# Surrogate-model predictions for materials that may not exist

In8Y3Zr in #160 by ML-r2SCAN -> reflectance (650 nm) 58.9 %
Pd3Cu4Y3 in #72 by ML-r2SCAN -> reflectance (650 nm) 57.0 %